Estimates from a network trained on simulations for real and hypothetical materials (not simulated directly).

ML-r2SCAN+rVV10 run on amorphous Ti12.9Ta12.9La6.5O67.7 (remark: a learned potential made the glass) finished: density (d) = 6.24 g/cc